According to ML-r2SCAN meta-GGA, a neutral vacant Ti site (VTi) in tetragonal barium orthotitanate in P42/ncm (Ti-rich) has a defect formation enthalpy ΔHf of 13.96 eV.

At the ML-r2SCAN meta-GGA level, a neutral O vacancy in Cu2RhO4 in C2/m (O-rich) shows a defect formation enthalpy ΔHf of 2.16 eV.